Surrogate-model predictions

Q: What does ML-HSE06 give for Cl_i–Mn_i in wurtzite aluminium nitride (space group P63mc) (remark: shallow levels aren't counted)?
A: The (0/-) defect level below the bottom of the conduction band is 1.64 eV.

Task: estimate the ML-estimated HSE06 result for In on Hf's site next to a vacancy of O in HfZrO4 (space group Pc) (an ordered alloy) (remark: shallow levels aren't counted).
Answer: (2-/3-) defect level below the bottom of the conduction band 0.34 eV

Task: estimate the ML-HSE06 result for Fe_Hf–Si_Hf in polar orthorhombic hafnium(IV) oxide (space group Pca21) (remark: shallow levels aren't counted).
Answer: (2-/3-) defect level below the bottom of the conduction band 0.81 eV

Q: What does ML-HSE06 give for Ga_Cd–Hf_Cd in zinc-blende cadmium(II) telluride (remark: shallow levels aren't counted)?
A: The (3+/+) defect level below the bottom of the conduction band is 0.28 eV.